{"compound": "ScAl7O12", "space_group": "R3", "method": "ML-r2SCAN, with HSE06's ε∞", "ε_s": 11.2}
{"compound": "cubic strontium selenide (100)/monoclinic zinc pyrovanadate (110) interface", "method": "ML-r2SCAN+rVV10 with HSE06 band edges", "valence band offset E_v(film) − E_v(substrate) [eV]": 2.64}